Surrogate-model predictions

crystal  theory  remark  W_sep [J/m^2]
P63/mmc MoS2(0001) on Fd-3m MgAl2O4(111)  ML-r²SCAN+rVV10  -  0.78
monoclinic MoO2 (010) on a bcc Cr (111) substrate  ML-r²SCAN+rVV10  -  2.85
cubic SrHg (110) on a cubic La2O3 (110) substrate  ML-r²SCAN+rVV10  this method failed a lab check: work of separation  1.18
I4/mmm MoSi2(001) on Pm-3m ZrRu(111)  ML-r²SCAN+rVV10  -  4.83
orthorhombic Cu2SnTe3 (010) on an orthorhombic Au2O3 (010) substrate  ML-r²SCAN+rVV10  this method failed a lab check: work of separation  1.34
cubic RuAl (100) on an orthorhombic FeAl3Si2 (001) substrate  ML-r²SCAN+rVV10  -  6.26
cubic CoAl (111) on a fcc Pb (111) substrate  ML-r²SCAN+rVV10  -  2.69
Fm-3m Co2MnSi(111) on Fm-3m PtSn2(111)  ML-r²SCAN+rVV10  -  2.69
hexagonal V2AlC (0001) on a hexagonal perovskite Ba5Ta4O15 (0001) substrate  ML-r²SCAN+rVV10  this method failed a lab check: work of separation  1.64
Ca (111)/rock salt-structured HfN (001)  ML-r²SCAN+rVV10  this method has passed no lab check, and failed one on pairs that react  1.45
monoclinic Gd3BiO3 (20-1) on a hexagonal Nd2O3 (0001) substrate  ML-r²SCAN+rVV10  -  1.34
P6/mmm YCu5(0001) on P41212 TeO2(101)  ML-r²SCAN+rVV10  this method failed a lab check: work of separation  2.06